## CrMoV2 [R-3m, No. 166]
ML-r²SCAN results
imaginary part of the dielectric constant due to interband transitions at 1.25 eV: 37

## Ga2SrO4 [C2, No. 5], neutral V_O defect
ML-r²SCAN results
change in total cell magnetization due to one vacancy: 0.00 Bohr magnetons

## RbBaPS4 [Pnma]
ML-r²SCAN+rVV10 shifted to the HSE06 gap results
589 nm refractive index: 2.1

## CoVS2O8 [P63, No. 173]
ML-r²SCAN+U results
vib. free energy (1000 K): -154 meV atom⁻¹

## spinel Sc2MgS4
ML-r²SCAN results
vib. free energy (50 K): 43 meV atom⁻¹

## Al3Ir2 [P-4c2, No. 116]
ML-r²SCAN results
density of states at the Fermi level with spin-orbit coupling: 0.41 per eV per atom

## Be3SiO5 [I4/mcm, No. 140], (1 0 1) slab, from the bulk band edges
ML-r²SCAN results
E_vac − E_CBM: 1.4 eV

## MoTe2 [R3m], Nb on Mo's site, in the growth that favours it most
ML-r²SCAN+rVV10 with HSE06 band edges results
remark: further charges may be stable
formation energy (charge 0, Fermi level at VBM): 0.4 eV

## MoSe3 [R3c, No. 161], T = 300 K
ML-r²SCAN results
frequency at 50% cumulative lattice thermal conductivity: 52 cm⁻¹

## AuSc2 [P63/mmc, No. 194], (10-10) slab
ML-r²SCAN results
isotropic surface stress f (tensile positive): 1.1 N/m

## Al6Tl4SiS13 [I-4c2, No. 120], V_S defect, optimal growth conditions for forming the defect
ML-r²SCAN with HSE06 band edges results
remark: further charges may be stable
formation energy (charge 0, Fermi level at VBM): 1.8 eV

## Pd3In6Zn2Ra3O17 [Cmcm, No. 63], T = 300 K
ML-r²SCAN results
frequency at 90% cumulative lattice thermal conductivity: 209 cm⁻¹

## CdZnSeS [P3m1]
ML-r²SCAN results
T_Debye: 238 K

## Co2Al2Mn2Ti5Zr9 [Cm, No. 8]
ML-r²SCAN results
Poisson coefficient: 0.31

## Ba3TaAs4 [Pnma]
ML-r²SCAN+rVV10 results
atomic volume: 31 A^3/atom

## Be6BPO4N4 [Pmn21]
ML-r²SCAN+rVV10 results
elastic stiffness constant C12: 111 GPa

## Nb3Cr2B6 [Cmmm, No. 65]
ML-r²SCAN results
volume-normalised absorption cross-section of a small spherical particle in water over 400–700 nm: 13 μm²/μm³

## Cu4LaSr2Ge3 [P-4m2, No. 115]
ML-r²SCAN results
N(E_F): 0.41 per eV per atom

## SrIr4B4 [P42/n]
ML-r²SCAN results
resistivity–mean free path product along the best axis: 13 ×10⁻¹⁶ Ω m²

## Nb3Ni4Sn2Si2 [Immm]
ML-r²SCAN results
imaginary part of the dielectric constant due to interband transitions at 2 eV: 23

## C6H8O4 [P-1]
ML-HSE06 results
predicted fundamental gap including spin–orbit effects: 4.6 eV

## CaI2 [R-3m, No. 166]
ML-HSE06 results
reflectance in the transparent region below the gap: 0.09

## Ca3Ga4 [Immm]
ML-r²SCAN results
width of the hyperbolic frequency range: 0.06 eV

## NpOCl2 [Immm, No. 71]
ML-HSE06 results
reflectance in the transparent region below the gap: 0.10

## CaB2O4 [Cmm2, No. 35]
ML-r²SCAN with spin–orbit coupling results
valence-band spin-splitting constant: 0.035 eV Å

## Co2PuTe4 [Imma]
ML-r²SCAN results
remark: probably metallic, and in good metals electrons carry most of the heat
minimum phonon thermal conductivity: 0.41 W/(m K)

## BaCs2P2O7 [C2/c, No. 15]
ML-r²SCAN results
electron–LO-phonon coupling constant α_e: 4

## GaInBa2O5 [Imma, No. 74], T = 300 K
ML-r²SCAN results
κ_L: 1.9 W/(m K)

## NiTl4P2S8 [P-1, No. 2]
ML-r²SCAN+rVV10 results
conduction-band density-of-states effective mass: 4 m0

## Pd16Ag5La12Ba3 [P-42m, No. 111]
ML-r²SCAN results
RMS Fermi velocity: 3.9 ×10⁵ m/s

## EuSi2 [I41/amd, No. 141]
ML-r²SCAN results
minimum unscreened plasma energy over polarizations: 2.3 eV

## C11H4Fe3S2 [P21, No. 4]
ML-r²SCAN+rVV10 shifted to the HSE06 gap results
Δn(λ → ∞): 0.3